Estimates, from a fitted model

# ML-estimated Vickers hardness H_V [gigapascals]
Tl$_{4}$SnSe$_{3}$: 0.95
Mn$_{2}$RuGa$_{2}$: 4.89
NbSn: 5.3
Sr3As2S8: 2.04
HoGe3Ir: 3.81
Pt$_{2.349}$Ir$_{0.012}$Mg$_{0.65}$Ni$_{0.962}$Cu$_{0.027}$: 4.22
ScV$_{2}$Sn: 4.79
Mg$_{2}$NbAg$_{3}$O$_{6}$: 6.0
Pd0.25Pt0.75Sn0.85Sb0.12Bi0.035: 5.7
Zn0.007Fe0.83Cu1.1Sn0.97Pd0.133S2.96: 2.70
SiCu$_{2}$Ga: 5.2
CeAlRh (space group Pnma): 5.9
Pr0.97Gd0.03: 0.470
TiBa$_{2}$: 0.76
Ru$_{0.89}$Os$_{0.08}$Rh$_{0.003}$Ir$_{0.027}$As$_{2}$ (space group Pnnm): 9.6
Cd$_{2}$Si: 3.05
RuGe$_{2}$O$_{4}$: 11.2
Ir$_{3}$O: 8.1
Ca$_{3}$Mo$_{7}$: 4.69
XeCl$_{2}$: 0.60
Zn$_{2}$Au: 2.06
NdB$_{2}$: 11.6
Al$_{6}$O: 4.64
Ta$_{0.59}$Mn$_{2.41}$: 8.5
CeTl$_{2}$Ga: 1.43
TiGe: 8.4
Ta$_{0.1}$V$_{0.9}$C: 32.1
SrFeGe: 4.12
Na$_{2}$W (space group Cmcm): 1.01
NbOZr: 9.6
HfTaGd: 2.25
NdAgTe$_{4}$Pt$_{4}$: 2.96